Estimates, from a fitted model

Columns: ML-estimated lattice part of the thermal conductivity [W/m·K]; ML-estimated bulk modulus B [GPa]; ML-estimated Debye temperature [K]; ML-estimated volume per atom [Å³]; ML-estimated shear modulus [gigapascals]
BiCoTi = 9.9, 130, 320, 18.01, 62
Co2YP2 = 11.9, 140, 486, 13.92, 96
AlCr2Se4 = 4.29, 68, 265, 21.1, 30.4
VCoMg = 12.5, 110, 398, 14.71, 48.5
SmKSe2 = 2.67, 38, 230, 29.9, 23.5
Ba3Dy2Cu9P7 = 2.24, 80, 300, 18.40, 44.7
Be2SrSb2 (space group P-3m1) = 7.5, 54, 300, 23.4, 32.7
In2Ca5As6 = 1.46, 51, 272, 25.2, 29.9
TaNbSb = 6.5, 140, 269, 19.32, 63
Sr5Al1.84Ga0.16Sb6 = 0.95, 39, 220, 32.5, 22.7
ErB4Os = 17.8, 250, 553, 10.16, 161
EuPtPd = 3.11, 120, 206, 19.18, 46.0
ordered SnTe0.5Se0.5 = 0.85, 39, 181, 29.3, 16.7
BaSi2As2 = 3.99, 54, 305, 25.3, 33.9
PbBi1.62Sb0.38Te4 = 0.76, 39, 157, 33.1, 19.8
ZnGaSiAs3 = 13.6, 77, 343, 21.8, 44.8
RuNiAs6 = 5.8, 110, 340, 18.02, 63
SnTeSe = 1.32, 32, 164, 28.9, 15.6
SnFeZn = 2.28, 90, 294, 16.50, 40.0
FeAgSb2Te5 = 0.69, 37, 157, 27.8, 15.6
Sr0.196Ca0.784Fe4Sb12.08 = 1.55, 90, 292, 22.6, 51
Ni2SrK3Sb3 = 1.21, 26, 187, 30.2, 13.5
Ni4ZrSi2 = 5.6, 190, 458, 12.56, 91
CeCu2As2 = 2.82, 80, 261, 18.57, 38.5
Cu0.005Li0.005Bi2S3 = 0.99, 37, 192, 25.2, 19.8
InP0.61Sb0.39 = 10.0, 60, 248, 28.6, 28.2
Pb0.9Ge0.1S = 0.79, 43, 185, 26.1, 22.7
SnCu3P7 = 3.94, 79, 387, 17.91, 48.7
Ca0.882Yb0.098Fe4Sb12.08 = 1.44, 90, 292, 22.4, 52
GdIrTa = 6.4, 140, 213, 20.0, 51
Cs2Sb3Se6 = 0.56, 17, 137, 33.7, 9.1
BiNiZr = 4.40, 110, 258, 19.42, 50.1